Estimates, from a fitted model

# ML-estimated thermal conductivity κ [W/m·K]; ML-estimated Debye temperature θ_D [K]; ML-estimated melting point [K]; ML-estimated Youngs modulus [gigapascals]
InAl4S2 | 17.1 324 970 68
RhCeBaSe3F (P4/nmm, tetragonal) | 1.05 218 1500 68
AgTlI1.9Br0.1 | 0.207 105 670 21
Sn3Eu2 | 5.3 191 1200 64
HfO5 (Cmcm, orthorhombic) | 3.42 295 1000 76
ZrRb2Se3 | 0.94 160 1200 29
NiTl7Li2 | 26.7 118 610 29
Sr4Ge3S10 | 1.31 270 1300 52